Machine-learning estimates (not calculations)

Ca4Nb3O10(PO4) (space group P1) was studied in ML-r2SCAN, where its predicted direct band gap deformation potential ∂E<sub>g</sub>,dir/∂ln V equals -0.7 eV.

tetragonal Pd<sub>3</sub>Hf<sub>2</sub>Ca (space group P4/mmm) was studied in ML-r2SCAN, where its R at λ = 450 nm equals 32 %.

Within ML-r2SCAN+rVV10 with HSE06 band edges, a SiGe(110)/AlGa<sub>3</sub>N<sub>4</sub>(010) [wurtzite (11-20)] heterostructure is found to have a CBO (SiGe relative to AlGa<sub>3</sub>N<sub>4</sub>) of -0.5 eV.

monoclinic Sc<sub>6</sub>Y<sub>9</sub>Te<sub>10</sub>C<sub>5</sub> (space group C2/m) was studied in ML-r2SCAN+rVV10, where its v<sub>F</sub>,rms equals 3.0 ×10⁵ m/s.

Within ML-r2SCAN, tetragonal Rh<sub>3</sub>NiTh (space group I4mm) (remark: probably metallic, and in good metals electrons carry most of the heat) is found to have a theoretical minimum κ<sub>L</sub> of 0.79 W m⁻¹ K⁻¹.

tetragonal Rh<sub>8</sub>Ag<sub>3</sub>BeTi<sub>9</sub> (space group P4/mmm) was studied in ML-r2SCAN, where its v<sub>F</sub>,rms equals 2.8 ×10⁵ m/s.

Within ML-r2SCAN+U, AlCr(BO3)2 (space group P-3) (at 300 K) is found to have a phonon frequency below which 90% of the heat is carried of 314 1/cm.

AgMg(110) on RuB2(210) (ruthenium diboride structure) was studied in ML-r2SCAN+rVV10, where its vertical distance across the interface equals 1.3 Å.